Surrogate-model predictions

## fluorite CaF2, Mo_Ca-V_Ca pair [0]
estimated r2SCAN results
activation energy for migration: 2.75 eV

## ZnSe (F-43m), Ge migration by the vacancy mechanism, zinc-blende, on Zn's site, paired with a vacancy of Zn, charge 0
ML-predicted HSE06 results
long-range migration barrier: 1.84 eV

## TiN, Sn on N moving with a neighbouring V_N, rock-salt
estimated r2SCAN results
migration energy: 3.93 eV

## wurtzite ZnO, mobile interstitial N in charge state -1
ML-predicted r2SCAN results
migration barrier: 1.7 eV

## AlN (P63mc), migration of interstitial C, wurtzite, charge 0
ML-predicted r2SCAN results
long-range migration barrier: 1.79 eV

## Al2O3 (R-3c), Re migration by the interstitial mechanism, corundum, charge +3
surrogate r2SCAN results
kinetic barrier to long-range diffusion: 4.05 eV

## Ta (Im-3m), substitutional Bi on the Ta sublattice diffusing with a Ta vacancy, bcc
estimated r2SCAN results
migration barrier: 1.11 eV

## BeO (P63mc), Bi migration by the interstitial mechanism, wurtzite, charge -1
ML-predicted r2SCAN results
long-range migration barrier: 1.57 eV

## SiC (F-43m), +2 state of Zn substituting Si and migrating via a Si vacancy, 3C
ML-estimated r2SCAN results
migration barrier: 4.65 eV

## ZnTe, Mn_Zn–V_Zn pair [-3], zinc-blende
ML-predicted HSE06 results
hopping barrier for long-range diffusion: 1.35 eV

## silicon, Si-site C with an adjacent Si vacancy, q = -2
surrogate r2SCAN results
long-range migration barrier: 2.55 eV

## SnO (P4/nmm), 0 state of C on O moving with a neighbouring V_O, tetragonal
surrogate r2SCAN results
long-range migration barrier: 1.5 eV

## diamond, Li substituting C and migrating via a C vacancy in the -2 charge state
surrogate HSE06 results
diffusion barrier: 6.73 eV

## Ge (Fd-3m), mobile interstitial Ni [+1], diamond-cubic
estimated r2SCAN results
long-range migration barrier: 0.14 eV

## rutile SnO2, diffusing S interstitials in the +4 charge state
surrogate r2SCAN results
long-range migration barrier: 1.66 eV

## Sc2O3 (Ia-3), interstitial I diffusion, bixbyite, charge +1
ML-estimated HSE06 results
hopping barrier for long-range diffusion: 1.59 eV

## zinc-blende BAs, interstitially diffusing Ta in charge state 0
ML-r2SCAN results
migration enthalpy: 2.68 eV

## trigonal germania (No. 152), vanadium interstitial migration, α-quartz, charge state +3
surrogate hybrid DFT (HSE06) results
migration barrier: 1.01 eV

## In2O3 (Ia-3), Al(i) in the +1 charge state, bixbyite
ML-estimated r2SCAN results
hopping barrier for long-range diffusion: 1.81 eV

## SiO2, interstitial Cu with charge 0, α-quartz
estimated HSE06 results
long-range migration barrier: 0.13 eV

## HfZrO4, Si_i(+2), ordered ferroelectric
surrogate r2SCAN results
migration enthalpy: 1.68 eV

## GaAs (F-43m), F migration by the vacancy mechanism, zinc-blende, on As's site, paired with a vacancy of As, charge +3
surrogate r2SCAN results
kinetic barrier to long-range diffusion: 2.31 eV

## rhombohedral LaAlO3, diffusing Br interstitials in the -1 charge state
estimated r2SCAN results
migration barrier: 1.28 eV

## orthorhombic disilicon dinitride oxide, diffusion of interstitial vanadium, neutral
ML-predicted r²SCAN results
migration barrier: 0.77 eV